Machine-learning estimates, not calculations

{"compound": "alpha-quartz GeO2", "system": "B_Ge-Zr_Ge complex", "method": "ML-predicted HSE06", "binding energy for E_F pinned at the host's own trapped hole's level [eV]": 0.55}
{"compound": "monoclinic HfO2", "system": "nearest-neighbor pair of a missing Hf atom and a La_Hf substitution", "method": "ML-estimated HSE06", "binding energy (positive if they attract) (La_Hf(-1) + v_Hf(+1) → La_Hf–v_Hf(0)) [eV]": 1.34}
{"compound": "θ-Al2O3", "space_group": "C2/m", "system": "complex of In replacing an Al atom and Ta on the Al site", "method": "surrogate HSE06", "binding energy of the pair in charge state -1 [eV]": 0.41}
{"compound": "bulk 2H-WSe2", "system": "Ta substituting for W beside an O atom occupying a Se site", "method": "ML-predicted HSE06", "equilibrium binding energy at mid-gap [eV]": 0.27}
{"compound": "zinc-blende GaSb", "system": "substitutional Ga on the Sb site as a nearest neighbour of an interstitial Cu atom", "method": "estimated HSE06", "energy lowering upon pairing, Ga_Sb(-1) + Cu_i(+1) → Ga_Sb–Cu_i(0) [eV]": 0.61}
{"compound": "hexagonal GaN", "system": "As on Ga's site next to O on N's site", "method": "ML-estimated HSE06", "neutral binding energy [eV]": 0.88}
{"compound": "hexagonal BN", "system": "Be on B's site next to Zn on B's site", "method": "estimated HSE06", "binding energy when E_F lies at mid-gap [eV]": -0.81}
{"compound": "β-Ga2O3", "system": "complex of Cl in place of one O atom and a Li interstitial", "method": "ML-predicted HSE06", "neutral-state association energy [eV]": -0.35}
{"compound": "β-Si3N4", "system": "C_Si substitutional defect and an interstitial Li atom side by side", "method": "ML-predicted HSE06", "neutral complex dissociation energy [eV]": 2.87}
{"compound": "4H-SiC", "system": "nearest-neighbor pair of a N_i interstitial and a Br atom occupying a C site", "method": "ML-HSE06", "fixed-charge binding energy (q = 0) [eV]": 1.24}
{"compound": "alpha-quartz silica", "system": "complex formed by interstitial vanadium and interstitial nitrogen", "method": "surrogate HSE06 hybrid DFT", "binding energy (positive if they attract) (between neutral defects) [eV]": 4.2}
{"compound": "rhombohedral LaAlO3", "system": "Zr on the Al sublattice adjacent to a single Hf atom replacing Al", "method": "ML-estimated HSE06", "equilibrium binding energy at the conduction band's bottom [eV]": 0.11}
{"compound": "monoclinic ZrO2", "system": "first-neighbour pair formed by substitutional Zn on the Zr site and Sn occupying one Zr site", "method": "ML-HSE06", "binding energy of the complex formed via Sn_Zr(+1) + Zn_Zr(+1) → Sn_Zr–Zn_Zr(+2) [eV]": 0.23}
{"compound": "diamond", "system": "complex of germanium at a carbon site and an extra, interstitial nickel atom", "method": "estimated HSE06", "binding energy (positive if they attract) (Fermi level at mid-gap) [eV]": 0.24}
{"compound": "Si-I", "system": "C_Si substitutional defect and Pd substituting for Si on neighbouring sites", "method": "surrogate HSE06", "binding energy (positive if they attract) (between neutral defects) [eV]": 0.62}
{"compound": "hafnon, HfSiO4", "system": "Zr_Si substitutional defect next to Ge at a site normally held by Hf", "method": "ML-estimated HSE06", "energy lowering upon pairing, Ge_Hf(+1) + Zr_Si(0) → Ge_Hf–Zr_Si(+1) [eV]": 0.69}